These calculated values have been blurred a little, so none is exact.

Evaluating the metastable Ec − ε(+/2+) for Al on Hf's site next to N on O's site in HfZrO4 (Pc, an ordered alloy) with approximate HSE06 gives 3.5 eV.
This section concerns the In0.4375Ga0.5625P/AlAs heterojunction grown on AlP0.875Sb0.125(001), whose conduction-band offset (second layer minus the first layer) in approximate HSE06 with spin–orbit coupling is -0.32 eV.
If you need the association energy for Fermi level at the host's own trapped hole's level (energy cost of separating the pair) for the Zn_In-C_O complex in bixbyite indium oxide (remark: C_O–Zn_In(+5) may not be converged; C_O(+6) may not be converged; the host may rearrange around Zn_In(+1)), approximate HSE06 gives about 2.87 eV.
Here the ideal work of separation for Zn(0001) on TaSi2(10−11) (C40 structure) is given by approximate r2SCAN+rVV10 as 2.09 J/m^2.
For Ga_Si at the a-Ni0.50(Si,Ge)0.50/Si0.5Ge0.5 contact (sample 1, plane 2, site 2, neighbours: 2 Ge, 2 Si), the segregation energy E_seg from the bulk expected from approximate HSE06 (Ansatz, unrelaxed) is about -0.3 eV.
Applied to Bi_N at the Al0.25Ga0.75N/GaN(0001) interface (2D concentration of 2.85×10¹⁴ atoms per cm²), approximate r²SCAN gives the energy of segregation to the interface from within Al0.25Ga0.75N as about -0.49 eV.
The approximate HSE06 number for the association energy for neutral pair from neutral constituents (energy cost of separating the pair) of the Si_As-Cu_Ga complex in gallium arsenide (remark: Cu_Ga–Si_As can rearrange into a lower defect) is 0.59 eV.
For the Mo_In-C_O complex in bixbyite indium oxide (remark: a level of C_O–Mo_In may be missing), approximate r²SCAN gives the ΔE relative to the closest pair (lowest found, q = +1, d = 3.83 Å) as about 1.84 eV.
Evaluating the association energy for (Ga_Si–H_i)^0 from Ga_Si^- + H_i^+ (energy cost of separating the pair) for the H_i-Ga_Si complex in silicon with approximate r²SCAN gives about 0.92 eV.
Question: For the Mn impurity in Ti at T = 400 K, what is the GB segregation energy at the energetically preferred site in approximate r²SCAN? Answer: -0.15 eV.
Density functional theory with approximate HSE06 puts the association energy for (Al_Sc–Va_O)^2+ from Al_Sc^0 + Va_O^2+ (energy cost of separating the pair) for the Va_O-Al_Sc complex in C-type scandium oxide at about 0.52 eV.
